About these data: all values are estimated by a machine-learned model of the named method and are neither calculated nor measured. Some random noise has been added.

For an extra C atom between lattice sites added to the vacancy-centred P4V cluster in germanium, the interstitial trapping energy (energy before capture minus energy after, neutral charge states throughout) expected from surrogate HSE06 is 1.1 eV.
The surrogate r2SCAN interfacial work of separation for the Co(0001)/La2SiO5(100) (X1 oxyorthosilicate structure) interface with a sheet density of 4.8e14 C atoms per cm² (remark: not checked against measurements) is 1.05 J/m2.
We consider the first-neighbour pair formed by Fe at a site normally held by Te and the Te vacancy in monolayer MoTe2, for which the surrogate HSE06 neutral-pair binding energy (positive when the pair is more stable than its separate neutral parts) is 0.2 eV.
The surrogate HSE06 number for the pair binding energy (neutral charge states, negative if unbound) of Ag at a site normally held by Si as a nearest neighbour of substitutional Sr on the Si site in Si (Fd-3m) is about 1.67 eV.
For Br on the Ge sublattice and interstitial F side by side in SiGe, ordered as zinc blende (the real alloy is random) (remark: all defects neutral), the binding energy expected from surrogate HSE06 is about 2.5 eV.
With the surrogate HSE06 functional, the pair stabilization energy (energy saved by combining two neutral defects into a neutral complex) for H at a site normally held by Se immediately neighbouring the Zn adatom in monolayer MoSe2 works out to 1.82 eV.
